Approximate values: calculated results with some random noise added.

System: S on As's site next to Si on Ga's site in zinc-blende GaAs (F-43m); functional: approximate HSE06 hybrid DFT; association energy (positive if bound) for neutral pair from neutral constituents: 0.20 eV.
Next is Mg_{Si}-P_{Si} in quartz (silica) (P3221, trigonal) (remark: the host may rearrange around Mg_Si(0)), where approximate HSE06 hybrid DFT puts the association energy (positive if bound) for neutral pair from neutral constituents at about 5.49 eV.
The value we adopt for the approximate HSE06 hybrid DFT association energy (positive if bound) for neutral pair from neutral constituents of B_{Ga}-Te_{As} in cubic gallium arsenide is -0.2 eV.
The table lists the approximate HSE06 hybrid DFT association energy (positive if bound) for neutral pair from neutral constituents for Al on Ti's site next to Na on Sr's site in tetragonal SrTiO3 (I4/mcm) (remark: sensitive to the host's soft mode; the perfect host can distort, which the reference lacks; the host may rearrange around Al_Ti–Na_Sr(0)) as about 0.52 eV.
